Values estimated by a neural network for materials that may not exist (not simulated directly)

Compound & Space group & Case & Theory & Surface formation energy [J m-2] \\
\hline
(113) InCuCa2 surface & P4/mmm & - & ML-DFT-r2SCAN & 0.73 \\
NaBiSeS & R3m & (11-20) surface & ML-r²SCAN+rVV10 & 0.63 \\
(103) AlGaZnGeP4 surface & I-4 & - & ML-DFT-r2SCAN & 1.05 \\
(0001) IrSc2Ba3O9 surface & P-3m1 & - & ML-DFT-r2SCAN & 1.25 \\
(131) Ag2RhY8 surface & C2/m & - & ML-DFT-r2SCAN & 1.09 \\
(201) Ga4CaO7 surface & C2/c & - & ML-DFT-r2SCAN & 1.19 \\
SiTe2 & Ibam & (010) surface & ML-r²SCAN+rVV10 & 0.13 \\
(102) Ga2HgSiAs4 surface & I-42m & - & ML-DFT-r2SCAN & 0.60 \\